Surrogate-model predictions

Compound & Functional & Remark & Result \\
\hline
P213 RhSi(110) on P63/mmc Co(0001) & surrogate r2SCAN+rVV10 & - & separation work 3.71 J m⁻² \\
Pm-3m Ti3InN(111) grown on P63/mmc Ti(10-11) & surrogate r2SCAN+rVV10 & - & separation work 4.53 J m⁻² \\
P21/c La2Si2O7(001) grown on I41/amd NbBO4(110) & surrogate r2SCAN+rVV10 & - & separation work 1.33 J m⁻² \\
P63/mmc Mg(0001) grown on C2/c SrAl4O7(110) & surrogate r2SCAN+rVV10 & this method failed a lab check: work of separation & separation work 1.23 J m⁻² \\
Fm-3m Al(100) grown on I-4 Cu2ZnGeTe4(001) & surrogate r2SCAN+rVV10 & this method failed a lab check: work of separation & separation work 1.11 J m⁻² \\
Ibam V6Si5(110) grown on P6/mmm NdGa2(0001) & surrogate r2SCAN+rVV10 & - & separation work 3.05 J m⁻² \\
R-3m CuInO2(01-12) grown on I41/amd YVO4(110) & surrogate r2SCAN+rVV10 & - & separation work 0.95 J m⁻² \\
P63/mcm Nb5N6(10-10) on Fd-3m ZnAl2S4(100) & surrogate r2SCAN+rVV10 & this method failed a lab check: work of separation & separation work 1.86 J m⁻² \\
P6422 TaSi2(10-11) on C2/c NdNbO4(010) & surrogate r2SCAN+rVV10 & this method failed a lab check: work of separation & separation work 1.14 J m⁻² \\
Fd-3m Gd2Ti2O7(100) on C2221 Y3TaO7(010) & surrogate r2SCAN+rVV10 & - & separation work 1.36 J m⁻² \\
I4/mmm Pt2Si(100) on Pa-3 RuS2(100) & surrogate r2SCAN+rVV10 & this method failed a lab check: work of separation & separation work 1.61 J m⁻² \\
Im-3m K(100) grown on P63mc ZnO(10-10) & surrogate r2SCAN+rVV10 & this method failed a lab check: work of separation & separation work 0.86 J m⁻² \\
Fm-3m ZrN(100) grown on P4132 Nb3Al2C(100) & surrogate r2SCAN+rVV10 & - & separation work 3.22 J m⁻² \\
P6/mmm NbAu2(10-10) grown on P4/mbm Hf3Ge2(110) & surrogate r2SCAN+rVV10 & - & separation work 4.32 J m⁻² \\
Fm-3m Pt(111) on P63/mmc MnBi(10-10) & surrogate r2SCAN+rVV10 & - & separation work 2.99 J m⁻² \\
P6222 NbGe2(10-10) grown on I-42d CuInS2(101) & surrogate r2SCAN+rVV10 & this method failed a lab check: work of separation & separation work 1.51 J m⁻² \\
Cmcm YGe3(001) grown on P-3m1 CaMg2Bi2(0001) & surrogate r2SCAN+rVV10 & this method failed a lab check: work of separation & separation work 1.06 J m⁻² \\
F-43m YNiSb(110) on P21/m HfS3(001) & surrogate r2SCAN+rVV10 & - & separation work 1.16 J m⁻² \\
P6/mmm BaAg5(10-10) grown on R-3m CuRhO2(01-12) & surrogate r2SCAN+rVV10 & this method failed a lab check: work of separation & separation work 2.07 J m⁻² \\
Pm-3n Nb3Te(111) on P63mc ZnS(0001)A & surrogate r2SCAN+rVV10 & this method failed a lab check: work of separation & separation work 2.4 J m⁻² \\
Pm-3m YZn(100) on I-43d Y2C3(100) & surrogate r2SCAN+rVV10 & - & separation work 2.4 J m⁻² \\
Fm-3m Pt(111) grown on Ima2 Ca2Ga2O5(010) & surrogate r2SCAN+rVV10 & this method failed a lab check: work of separation & separation work 1.61 J m⁻² \\
Pm-3m TmAu(110) grown on Pnma Cr3C2(001) & surrogate r2SCAN+rVV10 & - & separation work 3.18 J m⁻² \\
Pb(111) on a SnO2(110) (rutile structure) substrate & surrogate r2SCAN+rVV10 & this method failed a lab check: a work of adhesion's change between two substrates & ideal work of separation (W_sep) 0.97 J m⁻² \\
P4/mmm FePt(100) grown on P63/mmc CuS(0001) & surrogate r2SCAN+rVV10 & - & separation work 3.18 J m⁻² \\
Fd-3m Co3O4(111) grown on P63/mmc MoS2(0001) & surrogate r2SCAN+rVV10 & - & separation work 0.95 J m⁻² \\
CuZn(110) on Zr-ended ZrB2(0001) (aluminium diboride structure) & surrogate r2SCAN+rVV10 & this method has passed no lab check, and failed one on pairs that react & ideal work of separation (W_sep) 3.7 J m⁻² \\
Cmcm YSi(010) grown on Cmcm Pd3S(111) & surrogate r2SCAN+rVV10 & - & separation work 3.54 J m⁻² \\
I-42m V3S(101) grown on R-3 ZnPtF6(01-12) & surrogate r2SCAN+rVV10 & this method failed a lab check: work of separation & separation work 3.44 J m⁻² \\
P6/mmm YB2(10-11) on C2/c BiVO4(11-1) & surrogate r2SCAN+rVV10 & this method failed a lab check: work of separation & separation work 2.51 J m⁻² \\
F-43m GaAs(100) grown on Pnma SrZrO3(001) & surrogate r2SCAN+rVV10 & - & separation work 1.02 J m⁻² \\
I41md TaP(101) grown on I4/mmm HfH2(112) & surrogate r2SCAN+rVV10 & - & separation work 2.77 J m⁻² \\